Estimates for ideal, clean interfaces

## P-6m2 ZrTe(10-10)/P4/nmm BiOI(001) stack
surrogate r2SCAN+rVV10 results
remark: this method failed a lab check: work of separation
work of separation: 0.24 J m⁻²